At the ML-r2SCAN meta-GGA level, Ca2YZnGa (1110) (space group I-4m2, tetragonal) shows a WF of 2.96 eV.